Predictions of a model fitted to DFT (not first-principles results).

Q: What does ML-r²SCAN+U+rVV10 give for Cl$_{4}$HfInK [P2$_{1}$/m]?
A: The conduction-band effective mass is 1.63 m_0.

Task: estimate the ML-r2SCAN result for Sr2YF7 [Cm].
Answer: conduction-band effective mass 0.66 m_0

Task: estimate the ML-r²SCAN+U result for Bi$_{2}$CuFeO$_{6}$ [R3].
Answer: conduction-band effective mass 2.37 m_0

Task: estimate the ML-HSE06 with spin-orbit coupling where it matters, over all directions result for Mg2GaAsN4 [I-4].
Answer: conduction-band effective mass 0.28 m_0

Q: What does ML-r²SCAN+U give for CaNiO$_{5}$Y$_{2}$ [Immm]?
A: The conduction-band effective mass is 0.79 m_0.

Task: estimate the ML-r2SCAN result for K7SrSm2Gd2B15O33 [P-1].
Answer: conduction-band effective mass 3.4 m_0

Task: estimate the ML-r2SCAN result for Cr$_{5}$RbS$_{8}$ [C2/m].
Answer: conduction-band effective mass 2.32 m_0

Q: What does ML-r2SCAN give for CrGa$_{3}$O$_{6}$ [P-4m2]?
A: The conduction-band effective mass is 0.53 m_0.

Task: estimate the ML-r2SCAN result for Rb3Sc2PuS6 [C2/m].
Answer: conduction-band effective mass 12.8 m_0

Q: What does ML-r²SCAN+rVV10 give for GaH$_{13}$C$_{12}$Cl$_{4}$O$_{6}$ [Ama2]?
A: The conduction-band effective mass is 6.4 m_0.

Task: estimate the ML-r²SCAN+U result for Rb3CrO4 [C2].
Answer: conduction-band effective mass 12.0 m_0

Q: What does ML-r²SCAN+rVV10 give for BiNa$_{3}$ [P6$_{3}$/mmc]?
A: The conduction-band effective mass is 0.073 m_0.

Q: What does ML-r2SCAN give for BiO$_{8}$RuY$_{2}$ [Cmmm]?
A: The conduction-band effective mass is 6.1 m_0.

Q: What does ML-r²SCAN+rVV10 give for K6Zr2Tc3Br15F11 [I4mm]?
A: The conduction-band effective mass is 22.0 m_0.

Task: estimate the ML-r²SCAN+rVV10 result for CsGaSrTe$_{3}$ [Cmcm].
Answer: conduction-band effective mass 0.28 m_0

Q: What does ML-r²SCAN+rVV10 give for KGaI3 [P21/m]?
A: The conduction-band effective mass is 1.11 m_0.